Machine-learning estimates, not calculations

We ran estimated r2SCAN+rVV10 on the orthorhombic Pd2B (101)/rhombohedral MnTiO3 (01-12) interface (remark: this method failed a lab check: work of separation) and found that its interfacial work of separation is 1.71 J/m^2.

We ran estimated r2SCAN+rVV10 on the orthorhombic CrB4 (100)/cubic Ni3Si (100) interface and found that its interfacial work of separation is 5.59 J/m^2.

When the tetragonal TiGa3 (001)/cubic Xe (111) interface is calculated with estimated r2SCAN+rVV10 (remark: this method failed a lab check: work of separation), the interfacial work of separation is 0.28 J/m^2.

When the cubic Co2FeAl (100)/cubic Nb (110) interface is calculated with estimated r2SCAN+rVV10, the interfacial work of separation is 5.23 J/m^2.

We ran estimated r2SCAN+rVV10 on the cubic GaAs (110)/orthorhombic Ca3GeO (121) interface and found that its interfacial work of separation is 1.13 J/m^2.

When the cubic NdMg2 (111)/tetragonal TiAlN2 (001) [rock salt (100)] interface is calculated with estimated r2SCAN+rVV10, the interfacial work of separation is 1.66 J/m^2.

We ran estimated r2SCAN+rVV10 on the hexagonal PtSb (10-10)/tetragonal ZnSiAs2 (110) interface (remark: this method failed a lab check: work of separation) and found that its interfacial work of separation is 1.31 J/m^2.

We ran estimated r2SCAN+rVV10 on the tetragonal WSi2 (101)/hexagonal SrCuAs (0001) interface (remark: this method failed a lab check: work of separation) and found that its interfacial work of separation is 1.23 J/m^2.

We ran estimated r2SCAN+rVV10 on P63/mmc La(0001) on Pnma TiSi(210) and found that its interfacial work of separation is 2.34 J/m^2.

We ran estimated r2SCAN+rVV10 on the cubic ScPt (110)/cubic YbPd (111) interface and found that its interfacial work of separation is 2.54 J/m^2.

When the cubic TiTc (100)/orthorhombic RuSb2 (110) interface is calculated with estimated r2SCAN+rVV10 (remark: this method failed a lab check: work of separation), the interfacial work of separation is 3.35 J/m^2.

We ran estimated r2SCAN+rVV10 on the tetragonal Cu2ZnSnS4 (001)/cubic SrO (100) interface and found that its interfacial work of separation is 1.22 J/m^2.